Machine-learning estimates for possibly hypothetical materials (not calculations).

With ML-r2SCAN meta-GGA, we obtain for a solid solution of tellurium in platinum at a temperature of 400 K a segregation free energy at grain boundaries (ΔF_seg) of -0.8 eV.
With ML-r2SCAN+rVV10 on a learned potential's paths, we obtain for Ag diffusion via vacancies in YAgSe2 in P3m1 (ion charge: 2, path: the easiest) a migration barrier of 0.4 eV.